Output of a DFT surrogate (not first-principles results).

LuMn2Ni4 (101) [I4/mmm, No. 139]; ML-r²SCAN; work function Φ 3.83 eV
C2H5N5 [P31, No. 144]; ML-r2SCAN+rVV10; heat of formation -0.02 eV per atom